Estimates, from a fitted model

ML-estimated band gap [eV]:
Rb3Ag2Sb5S10 is 1.96
Ce4Te3O4 is 1.36
Bi₀.₄₆Sb₁.₅₄Se₂.₈S₀.₂ (space group Pnma) is 1.02
CuAl₀.₁₂Ga₀.₈₈Te₂ (space group I4̄2d) is 1.36
In₉AgSe₁₄ is 1.29
Ge22H22P2O2S2 is 2.33
Mg₀.₁Mn₀.₉Al₀.₉₈O₃ is 2.74
TlSnAsS₄ is 1.88
KGaSiSe₄ is 2.94
ScTaS₄ is 1.37
CdSiP₁.₆Sb₀.₄ is 1.86
Ag₂BaSiS₄ is 2.40
KCoP₂.₄V₀.₆O₉ is 2.13
NaInS1.76Se0.24 is 2.83
K₀.₀₈Cs₀.₉₂YbSe₂ is 2.08
ErBiMo₂O₉ is 2.83
Tb2BaO4 is 4.72
Li₂EuSe₄As is 1.54
TmBr₀.₃I₂.₇ is 3.65
CeKO₂ is 3.02
Tl2Cu3Se6S18 is 1.63
Ag₀.₄Cu₁.₆GaAlS₄ is 2.89
Rb3Ta0.6V1.4AsS11 is 1.69
CsSrCO₃F is 6.36
Ga₀.₃Al₁.₇O₃ is 7.98
Rb₄.₈₅K₀.₁₅BiP₄Te₁₂ is 1.06
MnBa2O4 is 1.39
Ca₀.₁Mg₀.₉Al₂O₄ is 7.83
SrCaSnS₄ (space group P2₁/m) is 2.58
YbGdSe₃ is 1.32
Na₆CdSe₄ is 2.52
AgS₄Tl₂V is 1.59